Surrogate-model predictions

formula, space group, case, method, remark, result
rutile GeO2, -, Al-Si pair (Al(Ge)–Si(Ge)), ML-predicted hybrid DFT (HSE06), -, complex binding energy (isolated defects minus complex) for neutral pair from neutral constituents 0.14 eV
Ge-I, -, Mo-S pair (Mo(Ge)–S(Ge)), estimated hybrid DFT (HSE06), -, complex binding energy (isolated defects minus complex) for Mo(Ge)• + S(Ge)× ⇌ (Mo(Ge)-S(Ge))• 1.34 eV
c-In2O3, -, Co-F pair (Co(i)–F(i)), ML-predicted hybrid DFT (HSE06), shallow levels aren't counted, E_CBM - E(0/+1) 0.29 eV
m-HfO2, -, Ba-Mn pair (Ba(Hf)–Mn(i)), ML-predicted hybrid DFT (HSE06), shallow levels aren't counted, E(-3/-2) - E_VBM 4.91 eV
ZnGaInO4, "P2/m, #10", "F-S pair (F(O)–S(O)), atomically ordered alloy", ML-predicted hybrid DFT (HSE06), -, "complex binding energy (isolated defects minus complex) for n-type limit, E_F = E_c 0.17 eV"
tungstenite (WS2), "P6_3/mmc, #194", Lu-Fe pair (Lu(W)–Fe(i)), estimated hybrid DFT (HSE06), shallow levels aren't counted, E_CBM - E(0/+1) 0.68 eV
HfSiO4, "I4_1/amd, #141", W-N pair (W(Hf)–N(i)), surrogate hybrid DFT (HSE06), -, complex binding energy (isolated defects minus complex) for neutral pair from neutral constituents 2.28 eV
ZnTe, F-43m, "Si migration by the vacancy mechanism, zinc-blende, on Zn's site, paired with a vacancy of Zn, charge -2", ML-estimated hybrid DFT (HSE06), -, migration barrier 1.63 eV
cubic GaSb, -, Ti-vacancy pair (Ti(Ga)–V(Sb)), estimated hybrid DFT (HSE06), -, complex binding energy (isolated defects minus complex) for E_F = E_v + E_g/2 0.69 eV
ZrSiO4, "I4_1/amd, #141", "migration of the Ca interstitial, zircon-type, 2+ charge state", ML-hybrid DFT (HSE06), -, migration barrier 0.25 eV
zinc-blende InP, -, Zn-Co pair (Zn(In)–Co(i)), estimated hybrid DFT (HSE06), -, complex binding energy (isolated defects minus complex) for neutral pair from neutral constituents 1.88 eV
TaLiO3, "R3c, #161", "migration of the Sn interstitial, rhombohedral, 2+ charge state", ML-predicted DFT (r2SCAN), -, migration barrier 1.73 eV
α-quartz SiO2, P3221, C on O's site next to interstitial O, surrogate hybrid DFT (HSE06), shallow levels aren't counted, E(+1/+2) - E_VBM 1.81 eV
diamond cubic Si, "Fd-3m, #227", N-Cr pair (N(Si)–Cr(i)), estimated hybrid DFT (HSE06), -, complex binding energy (isolated defects minus complex) for neutral pair from neutral constituents 2.1 eV
MgO, Fm-3m, Fe on Mg's site next to Te on O's site, ML-hybrid DFT (HSE06), -, complex binding energy (isolated defects minus complex) for Fe(Mg)′ + Te(O)× ⇌ (Fe(Mg)-Te(O))′ 0.86 eV
zinc-blende Si0.5Ge0.5, "F-43m, #216", "S-Cu pair (S(Si)–Cu(i)), atomically ordered alloy", ML-predicted hybrid DFT (HSE06), -, complex binding energy (isolated defects minus complex) for S(Si)× + Cu(i)′ ⇌ (S(Si)-Cu(i))′ 0.8 eV